Machine-learning estimates, not calculations

In2O3, Fe in interstitial configuration, q = +1, bixbyite
functional: surrogate r2SCAN
long-range migration barrier: 0.65 eV

InP [F-43m], Se migration by the interstitial mechanism, zinc-blende, charge -2
functional: surrogate r2SCAN
long-range migration barrier: 1.08 eV

SiO2 [P3221], I in interstitial configuration carrying total charge +1, α-quartz
functional: ML-predicted HSE06
migration barrier: 0.49 eV

ZnSe [F-43m], -1 state of Al(i), zinc-blende
functional: ML-estimated r2SCAN
energy barrier for diffusion (excluding formation): 0.98 eV

TiO2 [I41/amd], P migration by the interstitial mechanism, anatase, charge -1
functional: estimated r2SCAN
migration enthalpy: 1.48 eV

LiTaO3, S interstitial [0], rhombohedral
functional: ML-r2SCAN
migration barrier: 0.76 eV

CaF2 [Fm-3m], interstitially diffusing Be in charge state +2, fluorite-type
functional: estimated r2SCAN
migration barrier: 0.85 eV

ZnTe [F-43m], interstitially diffusing Co with charge +2, zinc-blende
functional: estimated HSE06
activation energy for migration: 0.59 eV

hexagonal La2O3, mobile interstitial Zr, q = +2
functional: ML-r2SCAN
diffusion barrier: 1.86 eV

Al2O3 [R-3c], W atom at an interstitial site with charge 0, corundum
functional: estimated HSE06
migration barrier: 2.62 eV

Si [Fd-3m], interstitial Ga atoms carrying total charge 0, diamond-cubic
functional: ML-r2SCAN
hopping barrier for long-range diffusion: 1.16 eV

monoclinic ZrO2, Al atom at an interstitial site in charge state +1
functional: surrogate HSE06
migration barrier: 2.32 eV

BN [P63/mmc], migration of interstitial Ge, hexagonal, charge -2
functional: surrogate HSE06
migration energy: 0.57 eV

orthorhombic YF3, diffusing Ga interstitials with charge +1
functional: ML-r2SCAN
activation energy for migration: 0.87 eV

Y3Al5O12, Ga in interstitial configuration carrying total charge +1, garnet
functional: ML-estimated r2SCAN
activation energy for migration: 0.71 eV

GaSb, +2 state of Hf(Ga) diffusing via V(Ga), zinc-blende
functional: ML-predicted r2SCAN
migration barrier: 1.78 eV

zinc-blende ZnS, interstitial Pt atoms in the +2 charge state
functional: ML-predicted r2SCAN
hopping barrier for long-range diffusion: 0.92 eV

diamond, vacancy-mediated Y_C (V_C partner) carrying total charge -1
functional: surrogate HSE06
hopping barrier for long-range diffusion: 9.71 eV

CoSi2, As on Co moving with a neighbouring V_Co, fluorite-type
functional: surrogate r2SCAN
migration barrier: 2.84 eV

Y2O3 [Ia-3], Cd interstitial in the +2 charge state, bixbyite
functional: ML-estimated r2SCAN
energy barrier for diffusion (excluding formation): 1.03 eV

Ge [Fd-3m], Co interstitial with charge 0, diamond-cubic
functional: ML-predicted r2SCAN
migration barrier: 0.18 eV

orthorhombic Si2N2O, mobile interstitial Ag with charge +2
functional: estimated HSE06
activation energy for migration: 0.68 eV

rock-salt MgO, vacancy-assisted Ge on Mg sites (with V_Mg) with charge 0
functional: ML-r2SCAN
migration enthalpy: 2.63 eV

cuprite Cu2O, Pt interstitial in the +2 charge state
functional: estimated r2SCAN
rate-limiting migration barrier: 0.93 eV

rutile germanium dioxide [#136], vanadium interstitial migration, 3+ charge state
functional: estimated DFT-r2SCAN
migration barrier: 1.1 eV

4H-SiC, Sn_C-V_C pair [-2]
functional: estimated HSE06
rate-limiting migration barrier: 4.63 eV

HfO2 [Pca21], migration of interstitial Fe, polar orthorhombic, charge +2
functional: ML-predicted r2SCAN
migration barrier: 2.66 eV